{"formula": "Cd6 S1 Se5 (11-20) surface", "sg": "P3m1", "xc": "ML-r2SCAN+rVV10", "ionization energy [eV]": 6.05}
{"formula": "Al0.6875Ga0.3125As/GaAs0.8125P0.1875 on MgS(001)", "xc": "ML-HSE06 with spin–orbit coupling", "remark": "this method failed a lab check", "conduction band offset ΔEc (positive if lower in Al0.6875Ga0.3125As) [eV]": -0.09}
{"formula": "Bi2 Mg2 O2 S3", "sg": "C2/m", "xc": "ML-r2SCAN", "remark": "without LO-TO splitting", "maximum zone-center phonon frequency (no LO-TO splitting) [cm⁻¹]": 558}
{"formula": "Hf1 Ni2 Sn1", "sg": "Fm-3m", "xc": "ML-r2SCAN", "free-carrier plasma frequency [eV]": 4.33}
{"formula": "SnO_x-inserted amorphous SiO2/HfO2", "xc": "ML-r2SCAN", "remark": "a learned potential made the glass; this method failed a lab check; the HfO2 is largely crystalline", "threshold-voltage change (ΔVTH) [V]": -0.016}
{"formula": "Bi1 Gd1 S3", "sg": "Pnma", "xc": "ML-r2SCAN", "remark": "without LO-TO splitting", "maximum zone-center phonon frequency (no LO-TO splitting) [cm⁻¹]": 303}
{"formula": "amorphous W0.62Si0.26Y0.12Ox", "xc": "ML-r2SCAN+rVV10", "remark": "a learned potential made the glass", "material density [g/cm^3]": 4.77}
{"formula": "InSb/GaP heterostructure grown on Al0.1875Ga0.8125Sb(001)", "xc": "ML-HSE06 with spin–orbit coupling", "remark": "this method failed a lab check", "conduction band offset ΔEc (positive if lower in InSb) [eV]": -0.44}
{"formula": "Ca1 Rh1", "sg": "P63/mmc", "xc": "ML-r2SCAN", "bulk modulus B0 [GPa]": 71}
{"formula": "TiN(110)/1L-PbI2", "xc": "ML-r2SCAN+rVV10 with HSE06 band edges", "remark": "this method failed a lab check", "n-SBH [eV]": 0.61}
{"formula": "Hg8 O16 V1 Zn7", "sg": "C2/m", "xc": "ML-r2SCAN", "predicted band-gap energy [eV]": 0.00}
{"formula": "amorphous In49Sn29Ti16Hf6 oxide", "xc": "ML-r2SCAN", "remark": "a learned potential made the glass", "static dielectric constant ε0": 17.4}
{"formula": "Al2 C4 Ge2 Sc6 Zr5 (111) surface", "sg": "Cmme", "xc": "ML-r2SCAN", "work function Φ [eV]": 3.53}
{"formula": "Pb2Pd5O6", "sg": "P-31m", "case": "neutral O vacancy, O-rich", "xc": "ML-r2SCAN", "formation enthalpy [eV]": 2.21}
{"formula": "BaSn4Bi", "sg": "Immm", "xc": "ML-r2SCAN", "predicted band-gap energy [eV]": 0.00}
{"formula": "stack of two TcO3F monolayers", "xc": "ML-r2SCAN+rVV10", "remark": "this method failed a lab check", "reversible work of separation per unit interface area [J/m²]": 0.277}